Machine-learning estimates, not calculations

Formula  Theory  Remark  Work of separation [J m⁻²]
Fm-3m Ca(110) on P-4m2 Ga2AsP(100) [zincblende (110)]  ML-estimated r2SCAN+rVV10  this method failed a lab check: work of separation  2.32
tetragonal NbAs(103) deposited on cubic Ta(100)  ML-estimated r2SCAN+rVV10  -  3.62
tetragonal CoPt(100) deposited on cubic Mo(110)  ML-estimated r2SCAN+rVV10  -  4.88
cubic HoTl(111) deposited on cubic Mg₂Sn(111)  ML-estimated r2SCAN+rVV10  this method failed a lab check: work of separation  1.4
cubic YIr₂(111) deposited on tetragonal CoPt(101)  ML-estimated r2SCAN+rVV10  -  3.74
hexagonal ScB₂(112̄0) deposited on trigonal CaMg₂N₂(101̄1)  ML-estimated r2SCAN+rVV10  this method failed a lab check: work of separation  1.67
Pm-3m FeRh(110) on Fm-3m BaF2(111)  ML-estimated r2SCAN+rVV10  this method failed a lab check: work of separation  0.75
cubic C(100) deposited on orthorhombic MoO₃(100)  ML-estimated r2SCAN+rVV10  -  2.12